Estimates, from a fitted model

Columns: ML-estimated Debye temperature θ_D [K]; ML-estimated formation enthalpy [eV/atom]; ML-estimated bulk modulus B [GPa]; ML-estimated volume per atom V₀ [Å³ per atom]
PdGe2P3 is 380, -0.25, 99, 18.92
Rb2Te7As6 is 160, -0.29, 18.9, 32.5
Ni4LaBi12 is 160, -0.16, 64, 26.0
Ni2SmGeP is 370, -0.90, 129, 15.34
Pt2GaMg3 is 300, -0.71, 106, 17.09
BaB6H8O14 is 420, -2.10, 37.0, 9.51
Ho11Ni4Sn9 is 270, -0.80, 77, 23.8
Cu2Zr4O is 280, -0.99, 144, 16.58